monoclinic O6Te2Zr in P2_1, temperature: 300 by ML-r2SCAN meta-GGA => average LTC at 300 K excluding isotope scattering, from r2SCAN Boltzmann transport calculations 1.12 W m-1 K-1
tetragonal Hg2P4SiSn in I-4 by ML-r²SCAN+rVV10 => average LTC at 300 K excluding isotope scattering, from r2SCAN Boltzmann transport calculations 1.94 W m-1 K-1
Sr6La6Hf2Pt3O25 in P21/c, at 300 K by ML-r²SCAN+U => lattice thermal conductivity κ_pure of isotopically pure material 2.26 W m-1 K-1
BaP2O6 in P21/c, at 300 K by ML-r2SCAN meta-GGA => lattice thermal conductivity κ_pure of isotopically pure material 1.28 W m-1 K-1
tetragonal BCl4Rb in P-42_1c by ML-r²SCAN+rVV10 => average LTC at 300 K excluding isotope scattering, from r2SCAN Boltzmann transport calculations 0.57 W m-1 K-1
triclinic As3HfLi3Mg in P-1, temperature: 300 K by ML-r²SCAN+rVV10 => lattice thermal conductivity κ_pure of isotopically pure material 2.32 W m-1 K-1
CuNiPuO6 in P42nm, at 300 K by ML-r²SCAN+U => lattice thermal conductivity κ_pure of isotopically pure material 6.0 W m-1 K-1
monoclinic BaLaO6ScZr in P2_1/m by ML-r2SCAN meta-GGA => average LTC at 300 K excluding isotope scattering, from r2SCAN Boltzmann transport calculations 2.71 W m-1 K-1
hexagonal BaGaOSb in P6_3mc, temperature: 300 K by ML-r2SCAN meta-GGA => lattice thermal conductivity κ_pure of isotopically pure material 5.9 W m-1 K-1
orthorhombic Al2N3Y in Cmc2_1 by ML-r2SCAN meta-GGA => average LTC at 300 K excluding isotope scattering, from r2SCAN Boltzmann transport calculations 20.8 W m-1 K-1
orthorhombic BeFeSi in Fdd2 by ML-r2SCAN meta-GGA => average LTC at 300 K excluding isotope scattering, from r2SCAN Boltzmann transport calculations 30.5 W m-1 K-1
triclinic Al2C2Sr in P-1, temperature: 300 K by ML-r2SCAN meta-GGA => lattice thermal conductivity κ_pure of isotopically pure material 13.7 W m-1 K-1
C22H28N2O6 in P-1 by ML-r2SCAN meta-GGA => average LTC at 300 K excluding isotope scattering, from r2SCAN Boltzmann transport calculations 1.61 W m-1 K-1
rhombohedral ordered Mg0.75Hg0.25S in R3m, temperature: 300 by ML-r²SCAN+rVV10 => average LTC at 300 K excluding isotope scattering, from r2SCAN Boltzmann transport calculations 5.2 W m-1 K-1
orthorhombic ordered Cd0.5Zn0.5S in Pmc2_1, temperature: 300 K by ML-r2SCAN meta-GGA => lattice thermal conductivity κ_pure of isotopically pure material 11.6 W m-1 K-1
tetragonal Be2O4Zr in P4_122 by ML-r2SCAN meta-GGA => average LTC at 300 K excluding isotope scattering, from r2SCAN Boltzmann transport calculations 6.6 W m-1 K-1
ScBe3As3 in R-3, at 300 K by ML-r2SCAN meta-GGA => lattice thermal conductivity κ_pure of isotopically pure material 11.1 W m-1 K-1
triclinic AuInSe4Si in P-1 by ML-r2SCAN meta-GGA => average LTC at 300 K excluding isotope scattering, from r2SCAN Boltzmann transport calculations 0.86 W m-1 K-1
orthorhombic AgCa4F12Sr in Ima2, temperature: 300 K by ML-r2SCAN meta-GGA => lattice thermal conductivity κ_pure of isotopically pure material 1.69 W m-1 K-1
orthorhombic Ag2S2SiTe in Imm2 by ML-r²SCAN+rVV10 => average LTC at 300 K excluding isotope scattering, from r2SCAN Boltzmann transport calculations 0.55 W m-1 K-1
orthorhombic O6S9Sr10Zn5 in Amm2, temperature: 300 K by ML-r²SCAN+rVV10 => lattice thermal conductivity κ_pure of isotopically pure material 2.53 W m-1 K-1
tetragonal Li2S8TiZn5 in P-4 by ML-r²SCAN+rVV10 => average LTC at 300 K excluding isotope scattering, from r2SCAN Boltzmann transport calculations 8.9 W m-1 K-1
Be4Se3S in P-421c, at 300 K by ML-r²SCAN+rVV10 => lattice thermal conductivity κ_pure of isotopically pure material 80 W m-1 K-1
cubic silicon arsenide in Fd-3m, temperature: 300 K by ML-r²SCAN+rVV10 => lattice thermal conductivity κ_pure of isotopically pure material 51 W m-1 K-1